CsAlO2 [P21]
functional: ML-r2SCAN+U
modulus of rigidity: 28.8 GPa

Mg$_{3}$WN$_{4}$ [Pmn2$_{1}$, orthorhombic], Ga-for-Mg substitution (Ga$_\text{Mg}$)
functional: ML-r2SCAN with HSE06 band edges
remark: further charges may be stable
(+1/0) level relative to the valence band maximum: 3.89 eV